Within ML-r2SCAN+rVV10 with HSE06 band edges, an orthorhombic titanium monoboride (001) contact on orthorhombic zinc chloride (010) (remark: this method failed a lab check) is found to have an n-type SBH of 1.19 eV.

Within ML-r2SCAN, CuMgInTe3 (space group #81) is found to have a CBM effective mass of 0.128 m_e.

Ca2ZnSbP (space group #11) was studied in ML-HSEsol, where its static dielectric constant ε0 equals 17.1.

LaSc3Ag8B4Se16 (space group #82) was studied in an ML model of an optimally tuned hybrid with spin-orbit coupling, where its estimated band gap Eg equals 2.48 eV.

Within ML-r2SCAN, the a-SiO2/a-HfO2 heterostructure with a ternary oxide interlayer of 50 cation% La and 50 cation% Lu (remark: a learned potential made the glass; this method failed a lab check; the HfO2 is largely crystalline) is found to have a threshold-voltage change (ΔVTH) of -0.449 V.

The (113) surface of Ru3Co8 (space group C2/m) was studied in ML-r2SCAN+rVV10, where its electron work function equals 5.08 eV.

the magnesium/diamond(001) interface was studied in ML-r2SCAN with HSE06 band edges (remark: this method failed a lab check), where its n-type SBH equals 4.47 eV.

Within ML-r2SCAN+rVV10 with HSE06 band edges, Al_{i} in BeAl2SiAs4 (space group #82) (remark: further charges may be stable) is found to have a donor level (0/1+) above Ev of 1.70 eV.

ML hafnium diselenide contacted by vanadium ditelluride was studied in ML-r2SCAN+rVV10, where its rigid work of separation equals 0.27 J m⁻².

Within ML-r2SCAN+rVV10, ML molybdenum disulfide contacted by niobium disulfide is found to have a rigid work of separation of 0.32 J m⁻².

Mn4B3C5 (space group #187) was studied in ML-r2SCAN, where its intrinsic resistivity at 300 K equals 19.6 μΩ cm.

Within ML-HSE06, a-Si-Sc-Al-O (cation ratio Si:Sc:Al = 71:17:12) (remark: a learned potential made the glass) is found to have an estimated band gap (tail states included) of 5.73 eV.